Machine-learning estimates, not calculations

compound, space group, case, theory, result
ordered Hf0.5Zr0.5O2, No. 7, "defect pair of a Li substitutional on Zr and a Ga substitutional on Hf (Li_{Zr}–Ga_{Hf}), an ordered alloy", estimated HSE06, Eb (energy cost of separating the pair) for Fermi level at the host's own trapped hole's level 0.71 eV
α-gallium nitride, -, defect pair of a Sc substitutional on Ga and a Br substitutional on N (Sc_{Ga}–Br_{N}), ML-estimated HSE06, Eb (energy cost of separating the pair) for Fermi level at the valence band maximum 0.15 eV
monoclinic gallium oxide, -, defect pair of an interstitial Be atom and a Ti substitutional on Ga (Be_{i}–Ti_{Ga}), estimated HSE06, Eb (energy cost of separating the pair) for neutral pair from neutral constituents 0.09 eV
wurtzite aluminum nitride, No. 186, defect pair of a Mg substitutional on Al and a Fe substitutional on Al (Mg_{Al}–Fe_{Al}), ML-estimated HSE06, Eb (energy cost of separating the pair) for (Fe_{Al}-Mg_{Al}) (q = 0) from Fe_{Al} (q = 0) + Mg_{Al} (q = 0) 0.5 eV
3C-SiC, F-43m, vacancy of C next to interstitial Na, ML-HSE06, Eb (energy cost of separating the pair) for Fermi level at the conduction band minimum 1.33 eV
α-quartz silica, No. 154, defect pair of an interstitial H atom and a Nb substitutional on Si (H_{i}–Nb_{Si}), ML-estimated HSE06, Eb (energy cost of separating the pair) for Fermi level at the conduction band minimum -0.11 eV
rhombohedral lanthanum aluminate, No. 167, defect pair of a Mo substitutional on Al and a Mg substitutional on Al (Mo_{Al}–Mg_{Al}), estimated HSE06, Eb (energy cost of separating the pair) for (Mg_{Al}-Mo_{Al}) (q = 0) from Mg_{Al} (q = -1) + Mo_{Al} (q = +1) 0.24 eV
monoclinic hafnium oxide, -, defect pair of the Hf vacancy and a Li substitutional on Hf (V_{Hf}–Li_{Hf}), ML-estimated HSE06, Eb (energy cost of separating the pair) for (Li_{Hf}-V_{Hf}) (q = 0) from Li_{Hf} (q = 0) + V_{Hf} (q = 0) 1.35 eV